YH2 in contact with Si(111); ML-r2SCAN meta-GGA; interfacial energy 0.27 J/m^2
Ga8Pd3WAu9 (I4), (100) surface; an ML model of the study of adsorption in HSE06+D4 (starting from r²SCAN's structures); O adsorption energy (HSE06+D4) 0.22 eV